Estimated by a model fitted to DFT

compound & case & method & result \\
\hline
4H-SiC & complex of Co replacing a C atom and interstitial O & ML-HSE06 & association energy for Co_C(+1) + O_i(0) → Co_C–O_i(+1) 1.58 eV \\
ferroelectric orthorhombic HfO2 & nearest-neighbor pair of an extra, interstitial copper atom and a lithium atom occupying a hafnium site & estimated HSE06 & energy lowering upon pairing, Li_Hf(-3) + Cu_i(+1) → Li_Hf–Cu_i(-2) 1.69 eV \\
α-Al2O3 & interstitial Mn with Na substituting for Al as its nearest neighbour & ML-HSE06 & binding energy (positive if they attract) (between neutral defects) 8.6 eV \\
wurtzite GaN & Fe interstitial beside a Cl_N substitution & ML-estimated HSE06 & binding energy (positive if they attract) (between neutral defects) 0.3 eV \\